## Zr₂O(AsO₄)₂ (space group C2/m, monoclinic)
ML-r²SCAN results
electron effective mass: 2.0 mₑ

## indium (101) coating on tungsten monoboride (112)
ML-r²SCAN+rVV10 results
remark: this method failed a lab check
interfacial cleavage energy: 1.9 J/m²